Li on Hg's site in HgSe (space group P3221) (in the growth that favours it most) was studied in ML-r²SCAN+rVV10 with HSE06 band edges (remark: further charges may be stable), where its formation energy with Fermi level in mid gap equals 0.32 eV. Within an ML model of the study of a defect (r²SCAN+rVV10, against HSE06's band edges), B at an interstitial site (B_{i}) in ordered InAs0.75P0.25 (space group P-43m, no. 215) (remark: further charges may be stable) is found to have a defect's formation energy in mid-gap, under the growth that favours it of 3.85 eV. Interstitial Li in La2TiO5 (space group Cmc21) was studied in an ML model of the study of a defect (r²SCAN, against HSE06's band edges) (remark: further charges may be stable), where its defect's formation energy in mid-gap, under the growth that favours it equals -0.95 eV. Within ML-r²SCAN with HSE06 band edges, F on O's site in Ba2PO4 (space group P1) (in the growth that favours it most) (remark: further charges may be stable) is found to have a formation energy with Fermi level in mid gap of 1.30 eV. Within ML-r²SCAN+rVV10 with HSE06 band edges, Cl at an interstitial site (Cl_{i}) in Ge2SiAs3 (space group C2/m, no. 12) (optimal growth conditions for forming the defect) (remark: further charges may be stable) is found to have a formation energy with Fermi level in mid gap of 2.28 eV. Within ML-r²SCAN with HSE06 band edges, a F-on-Zr antisite (F_{Zr}) in dipotassium hexafluorozirconate (space group Cmcm, no. 63) (optimal growth conditions for forming the defect) (remark: further charges may be stable) is found to have a formation energy with Fermi level in mid gap of 1.68 eV. Within ML-r²SCAN with HSE06 band edges, Hf on Y's site in YAgSe2 (space group P212121) (in the growth that favours it most) (remark: further charges may be stable) is found to have a formation energy with Fermi level in mid gap of 0.99 eV. A Br substitutional on Se (Br_{Se}) in BaB2Se4 (space group Cc, no. 9) (optimal growth conditions for forming the defect) was studied in ML-r²SCAN+rVV10 with HSE06 band edges (remark: further charges may be stable), where its formation energy with Fermi level in mid gap equals 1.57 eV. Within an ML model of the study of a defect (r²SCAN, against HSE06's band edges, with one trapped carrier's self-interaction removed), Ni at an interstitial site (Ni_{i}) in yttrium molybdate (space group P21/c, no. 14) (remark: further charges may be stable) is found to have a defect's formation energy in mid-gap, under the growth that favours it of 0.19 eV. Within ML-r²SCAN with HSE06 band edges, an Al substitutional on Zn (Al_{Zn}) in MgHgZn2S4 (space group I-42m, no. 121) (optimal growth conditions for forming the defect) (remark: further charges may be stable) is found to have a formation energy with Fermi level in mid gap of -0.15 eV. Within ML-r²SCAN with HSE06 band edges, an Al substitutional on Ge (Al_{Ge}) in CsKCa6Ge2As2 (space group P2/m, no. 10) (optimal growth conditions for forming the defect) (remark: further charges may be stable) is found to have a formation energy with Fermi level in mid gap of 0.93 eV. Li at an interstitial site (Li_{i}) in InNdO3 perovskite was studied in an ML model of the study of a defect (r²SCAN, against HSE06's band edges) (remark: further charges may be stable), where its defect's formation energy in mid-gap, under the growth that favours it equals 0.97 eV. Ni at an interstitial site (Ni_{i}) in Al2CTe (space group I-42d, no. 122) was studied in an ML model of the study of a defect (r²SCAN, against HSE06's band edges) (remark: further charges may be stable), where its defect's formation energy in mid-gap, under the growth that favours it equals 2.32 eV. Within ML-r²SCAN with HSE06 band edges, Mn on Al's site in Al2Se3 (space group Cc) (in the growth that favours it most) (remark: further charges may be stable) is found to have a formation energy with Fermi level in mid gap of -0.20 eV. Within ML-r²SCAN+rVV10 with HSE06 band edges, a B substitutional on P (B_{P}) in Ba2In5P5 (space group Pnma, no. 62) (optimal growth conditions for forming the defect) (remark: further charges may be stable) is found to have a formation energy with Fermi level in mid gap of 2.55 eV. S vacancy in Zn34Sn2Au4S39 (space group P-1) (in the growth that favours it most) was studied in ML-r²SCAN+rVV10 with HSE06 band edges (remark: further charges may be stable), where its formation energy with Fermi level in mid gap equals 2.12 eV. A Sn substitutional on Te (Sn_{Te}) in BaGeTeO6 (space group P312, no. 149) (optimal growth conditions for forming the defect) was studied in ML-r²SCAN with HSE06 band edges (remark: further charges may be stable), where its formation energy with Fermi level in mid gap equals 3.15 eV. Within ML-r²SCAN+rVV10 with HSE06 band edges, a Cd vacancy defect (v_{Cd}) in ordered CdS0.25Se0.75 (space group R3m, no. 160) (optimal growth conditions for forming the defect) (remark: further charges may be stable) is found to have a formation energy with Fermi level in mid gap of 1.85 eV. An Ag substitutional on Tl (Ag_{Tl}) in TlLaTe2 (space group R-3m, no. 166) (optimal growth conditions for forming the defect) was studied in ML-r²SCAN with HSE06 band edges (remark: further charges may be stable), where its formation energy with Fermi level in mid gap equals 0.33 eV. Within ML-r²SCAN with HSE06 band edges, a Nb substitutional on Mo (Nb_{Mo}) in CdBi4Mo2O13 (space group C2221, no. 20) (optimal growth conditions for forming the defect) (remark: further charges may be stable) is found to have a formation energy with Fermi level in mid gap of 1.07 eV. Within ML-r²SCAN with HSE06 band edges, interstitial H in Rb3NbTeS3 (space group Pmc21) (in the growth that favours it most) (remark: further charges may be stable) is found to have a formation energy with Fermi level in mid gap of 1.55 eV. Within ML-r²SCAN+rVV10 with HSE06 band edges, an I-on-In antisite (I_{In}) in I2In2Te3S (space group C2, no. 5) (optimal growth conditions for forming the defect) (remark: further charges may be stable) is found to have a formation energy with Fermi level in mid gap of 1.65 eV. Ge on Al's site in BeAl2SnN4 (space group Pmn21) (in the growth that favours it most) was studied in ML-r²SCAN with HSE06 band edges (remark: further charges may be stable), where its formation energy with Fermi level in mid gap equals 0.02 eV. C at an interstitial site (C_{i}) in YPS (space group P21/c, no. 14) was studied in an ML model of the study of a defect (r²SCAN, against HSE06's band edges, with one trapped carrier's self-interaction removed) (remark: further charges may be stable), where its defect's formation energy in mid-gap, under the growth that favours it equals 4.87 eV.